Within ML-r2SCAN+rVV10, amorphous 42.9Al2O3–48.6SiO2–8.6ZrO2 (mol%) (remark: a learned potential made the glass) is found to have a Young's modulus of 113 GPa.
Within ML-r2SCAN+rVV10, amorphous 46.2TeO2–14.7Al2O3–13.5Bi2O3–25.6GeO2 (mol%) (remark: a learned potential made the glass) is found to have a Young's modulus of 55 GPa.